Estimates, from a fitted model

# ML-estimated static dielectric constant ε(0); ML-estimated Young's modulus E [GPa]
Ba2O7Ti2Zn (P-42_1m, tetragonal) 19.0, 121
Si0.75Sn0.25 13.5, 114
Sr2MgC2O7 8.3, 93
Cu2O4Ti 17.0, 139
Br2OSr2 8.7, 41.4
Au2Re4S11 14.9, 90
La0.9Y1.1O3 25.0, 175
Ba0.63Sr0.37MnO3 34.0, 154
As2O2SiY2 17.6, 104
CuN2O7Zn 5.7, 38.9
O4Sm2Zn 15.4, 144
O10PrRh3Zn4 14.7, 164
Bi2O4Zn 23.6, 74
Na0.03Li2.97SbB0.059O4.089 10.8, 135
NbSb3Se6 73, 46.7
GaO3Yb 17.9, 231
Ga1.14In0.86O3 11.4, 220
P2Sn2Sr 22.8, 82
Ca4GdB3S10 11.0, 58
AlCa2HO4 9.5, 112
Ca2NiGe2O7 13.1, 69
F3GeTl 17.7, 21.7
EuIO2 11.8, 71
P3BBi2O12 16.9, 97